Approximate values from a learned model for materials that may not exist (not first-principles results)

compound	symmetry	method	remark	result
cubic CuI(110)/hexagonal perovskite Ba5Nb4O15(0001) stack	-	ML-r²SCAN+rVV10 with HSE06 band edges	-	valence offset (film less substrate) 1.18 eV
Cmcm Hf3AlN(001) on P63mc CdSe(10-10), fit 3	-	ML-r²SCAN+rVV10 with HSE06 band edges	this method failed a lab check	electron barrier -0.23 eV
amorphous SiO2/HfO2 with an oxide layer of 50% Li and 50% Pm	-	ML-r²SCAN	a learned potential made the glass; this method failed a lab check; the HfO2 is largely crystalline	threshold shift -0.725 V
amorphous Mg9Se80Nb11	-	ML-r²SCAN with HSE06's shift	a learned potential made the glass; this method failed a lab check	estimated Tauc gap 1.44 eV
Fm-3m TiN(100) on R-3 ZnTiO3(10-14)	-	ML-r²SCAN+rVV10 with HSE06 band edges	this method failed a lab check	electron barrier 0.65 eV
Mo(110) on X1 oxyorthosilicate-type La2SiO5(100)	-	ML-r²SCAN+rVV10 with HSE06 band edges	-	electron barrier 2.12 eV
monoclinic TiS3(001) covered by cubic Sc3InN(100)	-	ML-r²SCAN+rVV10 with HSE06 band edges	this method failed a lab check	electron barrier 0.12 eV
amorphous Si0.85Al0.11B0.04OxNy (N/(N+O) = 0.3)	-	ML-r²SCAN+rVV10	a learned potential made the glass	Young's modulus 118 GPa
rhombohedral Cr21HfMg3N32Zr7	R-3m, #166	ML-r²SCAN	-	bulk modulus 248 GPa
amorphous Mo56Si44 oxide	-	ML-r²SCAN with HSE06's shift	a learned potential made the glass; this method failed a lab check	estimated Tauc gap 4.16 eV
rhombohedral Ge7P12Sr	R-3, #148	ML-r²SCAN and r²SCAN+rVV10	-	static dielectric constant 19.8
55.6SiO2-21.9P2O5-10.6La2O3-11.9CaO glass (mol%)	-	ML-r²SCAN+rVV10	a learned potential made the glass	density 3.16 g/cm³